Values estimated by a neural network.

- (TiO2)0.71(MgO)0.29 glass: ML-r²SCAN+rVV10 (remark: a learned potential made the glass) Young's modulus 124 GPa
- Sc4In2O9 in P-3c1, trigonal, H interstitial, in the growth that favours it most: ML-r²SCAN with HSE06 band edges (remark: further charges may be stable) formation energy with Fermi level in mid gap 0.80 eV
- TiOs on an AlGaN2(10-10) substrate: ML-r²SCAN with HSE06 band edges (remark: this method failed a lab check) electron barrier 1.38 eV
- Si10As59Sb7Te24 glass (at.%): an ML model of a learned potential density 4.87 g/cm³